Estimates, from a fitted model

For each compound: ML-estimated band gap [electron volts]; ML-estimated total thermal conductivity [W/(cm K)]
Li2ZnSn0.05Ge0.95S4 = 3.05, 0.0426
Nb₂Mn₂O₇ = 2.62, 0.0241
TbCsSiO₄ = 6.40, 0.0160
In₀.₀₆Ga₀.₉₄CuS₂ = 2.38, 0.0480
Cs0.25Rb0.75Ag2I3 = 3.16, 0.00150
CuAl0.74Ga0.26Se2 = 2.29, 0.0237
BN₀.₂Sb₀.₈ = 0.82, 0.232
Ho₃B₂N₅ = 3.03, 0.0424
Mg₀.₇Mn₀.₃O₃Sc = 2.54, 0.0499
NaScS₂O₆ = 5.65, 0.0251
SrSn0.9Al0.1O3 = 4.35, 0.0366
KGeI₃ (potassium germanium iodide) = 1.85, 0.00464
Sr1.94Ca0.06CuMoO6 = 1.89, 0.0241
Tl₃KSe₂ = 1.03, 0.0055
CaH₈SeO₈ = 5.69, 0.0109
K₀.₂Ag₀.₈IO₄ = 2.22, 0.0126